Estimates, from a fitted model

# ML-estimated electrical resistivity [μΩ cm]
Nb-Al compound Nb2Al17: 36.3
ScAs0.8P0.2: 64
GaSbMo3As6: 197
Re2Si5: 29.0
Tl-Rh compound Tl2Rh: 45.5
sodium neodymium antimonide (Na2Nd4Sb7): 94
Ce3Li29B10Si4: 87
calcium rhodium carbide (CaRh3C): 55
RuSe: 153
tantalum carbide (Ta3C): 39.1
holmium cobalt carbide (HoCo3C): 86
calcium rhenium oxide (Ca2Re2O7): 210
zirconium selenide (Zr9Se2): 204
Au-Ag-Pb compound Au1.9Ag0.1Pb0.951: 39.9
terbium selenide (Tb3Se): 155
Cu5Te3: 95